Surrogate-model predictions

* corundum-type In<sub>2</sub>O<sub>3</sub> (11−20)–Au (111) interface: ML-r2SCAN+rVV10 (remark: this method failed a lab check: a work of adhesion's change between two substrates) work of separation 0.98 J/m²
* β-TeO<sub>3</sub> (11-20) on a tetragonal HfO<sub>2</sub> (100) substrate: ML-r2SCAN+rVV10 work of separation 1.83 J/m²
* C15 NdMg<sub>2</sub> (111) on a cubic ZrO<sub>2</sub> (111) substrate: ML-r2SCAN+rVV10 (remark: this method failed a lab check: work of separation) work of separation 1.41 J/m²
* monoclinic Sr<sub>2</sub>B<sub>2</sub>O<sub>5</sub> (001) on an orthorhombic Sb<sub>2</sub>Se<sub>3</sub> (101) substrate: ML-r2SCAN+rVV10 work of separation 0.36 J/m²